Machine-learning estimates, not calculations

formula	method	remark	work of separation [J/m²]
TaRu(110) covered by CoSn₂(110)	surrogate r2SCAN+rVV10	-	3.38
Ag₂F(01-11) covered by Ta₂C(0001)	surrogate r2SCAN+rVV10	-	3.21
BeO₂H₂(001) covered by MoB(001)	surrogate r2SCAN+rVV10	this method failed a lab check: work of separation	0.84
δ-NbN(100) covered by Ni₃Se₂(10-11)	surrogate r2SCAN+rVV10	-	1.26
Pm-3m Ba3SnO(100) on P4/nmm InBi(001)	surrogate r2SCAN+rVV10	-	1.19
TiB₂(10-12) covered by ScAl₃(110)	surrogate r2SCAN+rVV10	-	3.35
LiO(11-20) covered by K₃AuO(110)	surrogate r2SCAN+rVV10	-	1.25
Cr₅B₃(001) covered by HfB₁₂(100)	surrogate r2SCAN+rVV10	-	6.31